tetragonal ordered Mg$_{0.5}$Cd$_{0.5}$Te (#115), Li substitutional on Mg | ML-r²SCAN+rVV10 with HSE06 band edges (remark: further charges may be stable) | transition level ε(0/-) measured from the VBM: 0.30 eV
tetragonal lutetium tantalate (LuTaO$_{4}$) (#88), W substitutional on Ta | ML-r²SCAN with HSE06 band edges (remark: further charges may be stable) | transition level ε(0/-) measured from the VBM: 4.66 eV
orthorhombic YGaO$_{3}$ (#62), vanadium substitutional on Ga | ML-HSE (remark: further charges may be stable) | transition level ε(0/-) measured from the VBM: 4.68 eV
tetragonal ordered Zn$_{0.25}$Cd$_{0.75}$Se$_{0.75}$S$_{0.25}$ (#111), Se monovacancy | ML-HSE (remark: further charges may be stable) | transition level ε(0/-) measured from the VBM: 2.11 eV
rhombohedral lithium niobite (LiNbO$_{2}$) (#160), H interstitial | ML-r²SCAN with HSE06 band edges (remark: further charges may be stable) | transition level ε(0/-) measured from the VBM: 1.90 eV
GaVO4 (P21/c), interstitial V | ML-HSE (remark: further charges may be stable) | transition level ε(0/-) measured from the VBM: 3.87 eV
triclinic NaAg$_{7}$Cd$_{4}$Si$_{4}$S$_{16}$ (#1), Cd monovacancy | ML-HSE (remark: further charges may be stable) | transition level ε(0/-) measured from the VBM: 0.37 eV
triclinic Cs$_{5}$Rb$_{2}$Ge$_{2}$Te$_{3}$S$_{6}$ (#2), Sr substitutional on Cs | ML-r²SCAN with HSE06 band edges (remark: further charges may be stable) | transition level ε(0/-) measured from the VBM: 1.53 eV